Estimated by a model fitted to DFT

monoclinic ZrO₂ in P2₁/c, Na at an interstitial site paired with C replacing O; surrogate hybrid DFT (HSE06); binding energy (positive if they attract) (C_O(+6) + Na_i(+1) → C_O–Na_i(+7)) -0.64 eV
α-SnO in P4/nmm, interstitial O paired with Be at an interstitial site; surrogate hybrid DFT (HSE06); binding energy (positive if they attract) (Be_i(+2) + O_i(-2) → Be_i–O_i(0)) 1.72 eV
anatase TiO2 in I41/amd, interstitial C next to interstitial H; surrogate hybrid DFT (HSE06); binding energy (positive if they attract) (C_i(0) + H_i(+1) → C_i–H_i(+1)) 0.55 eV
Ge, C at an interstitial site paired with Si at a substitutional site; ML-predicted hybrid DFT (HSE06); binding energy (positive if they attract) (between neutral defects) 0.52 eV
zinc-blende SiGe in F-43m, Sn on Ge's site next to interstitial O, an ordered alloy; ML-predicted hybrid DFT (HSE06); binding energy (positive if they attract) (between neutral defects) 0.02 eV
AlN, H at an interstitial site paired with In replacing Al; ML-hybrid DFT (HSE06); binding energy (positive if they attract) (In_Al(0) + H_i(-1) → In_Al–H_i(-1)) 0.19 eV
hexagonal La₂O₃, Li at an interstitial site paired with C replacing O; ML-hybrid DFT (HSE06); binding energy (positive if they attract) (between neutral defects) 2.42 eV
monoclinic Ga₂O₃, interstitial Ga paired with Mn replacing Ga; ML-predicted hybrid DFT (HSE06); binding energy (positive if they attract) (Mn_Ga(-1) + Ga_i(+2) → Mn_Ga–Ga_i(+1)) 1.72 eV
diamond cubic Si in Fd-3m, Ga on Si's site next to interstitial Cl; ML-predicted hybrid DFT (HSE06); binding energy (positive if they attract) (Ga_Si(-1) + Cl_i(+1) → Ga_Si–Cl_i(0)) 0.76 eV
MgO, Y replacing Mg paired with C replacing O; surrogate hybrid DFT (HSE06); binding energy (positive if they attract) (C_O(+4) + Y_Mg(+1) → C_O–Y_Mg(+5)) -1.61 eV
GaN, vanadium at an interstitial site paired with K replacing Ga; ML-estimated hybrid DFT (HSE06); binding energy (positive if they attract) (K_Ga(-2) + vanadium_i(+1) → K_Ga–vanadium_i(-1)) 1.68 eV
monoclinic HfO₂ in P2₁/c, vacant O site paired with K replacing Hf; surrogate hybrid DFT (HSE06); binding energy (positive if they attract) (between neutral defects) 7.28 eV